# Surrogate-model predictions for possibly hypothetical materials

We ran ML-r2SCAN on PdAlCaO4F (C2/c) and found that its directionally averaged lattice thermal conductivity κl at 300 K for a monoisotopic composition (Peierls–Boltzmann equation, r2SCAN) is 7.9 W/(m·K).
When an orthorhombic CaBr2 (100)/rhombohedral LaAlO3 (11-20) stack is calculated with ML-r2SCAN+rVV10 with HSE06 band edges, the valence band offset ΔEv (positive if lower in LaAlO3) is 0.48 eV.
We ran ML-r2SCAN+rVV10 with HSE06 band edges on a cubic CaSe (100)/trigonal Si3N4 (10-10) stack and found that its valence band offset ΔEv (positive if lower in Si3N4) is 1.17 eV.
We ran ML-r2SCAN+rVV10 and HSE06 on SnF2 (Cc) and found that its high-frequency dielectric constant is 3.24.
When the Cd3Na2GeTe3Se2S(010) surface (Cm) is calculated with ML-r2SCAN+rVV10, the E_vac − E_VBM is 5.46 eV.
We ran ML-r2SCAN with HSE06 band edges on La on Y's site in Y3LaO6 (R-3) (remark: further charges may be stable) and found that its (-/0) charge transition level above the VBM is 5.39 eV.
When VSrNaO4 (P6_1) is calculated with ML-r2SCAN, the predicted bandgap energy is 4.37 eV.
When Zr4CaO9 (C2/m) is calculated with ML-r2SCAN, the high-frequency dielectric constant is 4.40.